About these data: all values are estimated by a machine-learned model of the named method and are neither calculated nor measured. Some random noise has been added.

With exchange and correlation described by estimated hybrid DFT (HSE06), the complex binding energy (neutral pair from neutral constituents, > 0 is attractive) for a substitutional Ni impurity paired with a N interstitial in diamond cubic silicon is 1.14 eV.
Checked the estimated hybrid DFT (HSE06) binding energy of the added interstitial for the complex formed when one Ru atom in an interstitial position joins a single Be4V defect in diamond cubic silicon (remark: all defects neutral) and got 2.60 eV.
Estimated hybrid DFT (HSE06) | the C interstitial bound to the Bi2V complex in α-germanium | incremental binding energy (separate cluster and interstitial minus the combined complex, all neutral) | 2.67 eV
For the segregation energy (dopant energy at the best interface site minus that inside the semiconductor) for a single Au interstitial at the boundary between Ge(110) and a film of Y3Si5 (remark: an idealized interface), the estimated DFT (r2SCAN) value is about -3.54 eV.
For the binding energy of the complex (neutral defects, energy cost of separating the pair) for the O-Ta pair (O_i–Ta_Si) in zinc-blende SiGe (an ordered alloy), the estimated hybrid DFT (HSE06) value is 2.4 eV.
For the relaxed work of separation (impurity left on the energetically preferred surface) of an overlayer of TiAl(101) on PtCoO2(01-12) (delafossite structure) with 8.7e14 atoms/cm² of Si at the buried interface (remark: not checked against measurements), estimated DFT (r2SCAN) yields 2.3 J/m^2.
With estimated r2SCAN+rVV10, the relaxed work of separation (cost per unit area of detaching the film, with the impurity on the more favourable face) for the TiN(001)/C-terminated W2C(110) (ζ-Fe2N structure) junction incorporating a sheet density of 6.3e14 N atoms per cm² (remark: this method has passed no lab check, and failed one on pairs that react) is 1.33 J/m^2.
